Estimates for ideal, clean interfaces

Compound  Theory  Remark  Work of separation [J/m²]
Ag(100) (Fm$\bar{3}$m)/HfC(100) (Fm$\bar{3}$m)  ML-estimated r²SCAN+rVV10  -  1.66
NbSe$_{2}$(0001) (P6$_{3}$/mmc)/BaBiO$_{3}$(111) (C2/m)  ML-estimated r²SCAN+rVV10  this method failed a lab check: work of separation  0.58
R-3c LaAlO3(11-20) on Fm-3m Mg2Si(110)  ML-estimated r²SCAN+rVV10  -  1.69
ScPt(110) (Pm$\bar{3}$m)/Zr(10$\bar{1}$0) (P6$_{3}$/mmc)  ML-estimated r²SCAN+rVV10  -  3.04
MoO$_{2}$(10$\bar{1}$) (P2$_{1}$/c)/Cr$_{2}$O$_{3}$(0001) (R$\bar{3}$c)  ML-estimated r²SCAN+rVV10  this method failed a lab check: work of separation  1.03
Pm-3m LaZn(110) on Pm-3m VRh3(111)  ML-estimated r²SCAN+rVV10  -  3.47
Yb(110) (Fm$\bar{3}$m)/TiGe$_{2}$(111) (Fddd)  ML-estimated r²SCAN+rVV10  -  2.25
NdSb(100) (Fm$\bar{3}$m)/VN(100) (Fm$\bar{3}$m)  ML-estimated r²SCAN+rVV10  -  1.22
ZnWO$_{4}$(010) (P2/c)/BaTiF$_{6}$(01$\bar{1}$2) (R$\bar{3}$m)  ML-estimated r²SCAN+rVV10  -  0.63
P21/c SrBiO3(010) on F-43m CdS(110)  ML-estimated r²SCAN+rVV10  -  1.12
Mg$_{2}$PN$_{3}$(100) (Cmc2$_{1}$)/ZnAs(001) (Pbca)  ML-estimated r²SCAN+rVV10  -  0.85
Pnma NiSi(011) on Pm-3m TiRe(100)  ML-estimated r²SCAN+rVV10  -  5.13